Estimates, from a fitted model

# ML-estimated volume per atom [Å³]; ML-estimated formation enthalpy [eV/at.]; ML-estimated indentation hardness [GPa]; ML-estimated incompressibility [GPa]
YbBiPd | 24, -0.88, 2.23, 86
Au4InAl | 17.5, -0.25, 2.18, 115
Cr4O5 | 9.9, -2.23, 14.5, 174
S3Tl2 | 26, -0.24, 0.63, 23.9
Ba4Rh3Ga3CO15 | 14.4, -2.21, 6.4, 97
S0.87Se0.13 | 26, -0.02, 0.60, 9.8
BPdRh | 11.8, -0.32, 8.3, 220
Nd4TiSe4O4 [C2/m] | 20, -2.87, 4.50, 82
Si2Gd4Se7N3 | 21, -1.52, 3.98, 64
Tl2Cu3GeIr6S15 | 18.3, -0.46, 4.15, 100
W0.95Rh0.05Ni3 | 11.9, -0.08, 5.9, 244
AgHfEu2RbS5 | 25, -1.80, 2.16, 47.1
GaLiC2N4 | 12.5, -0.31, 4.81, 44.4
Fe2BaAs2Se7Cl2 | 26, -0.70, 1.40, 24.8
FeCoSb2O6 | 12.2, -1.52, 7.1, 115
Sr2Hf0.9Ti1.1O6 | 12.7, -3.57, 10.2, 158
Co3Nb | 12.2, -0.15, 7.7, 217
Ba3MnC3N3 | 20, -0.67, 3.82, 48.3
NiSbS2F6 | 16.5, -1.77, 2.30, 20.6
FeKRb2C6N6 | 19.4, -0.20, 1.91, 23.2
BH3C7F2 | 11.4, -0.35, 2.52, 10.0
Cu3V4Ca3O16 | 12.8, -2.37, 5.7, 76
HoCsGeS4 | 27, -1.50, 2.27, 25.7
Zn2Au2Ba2S5 [C2/m] | 24, -1.23, 1.97, 43.2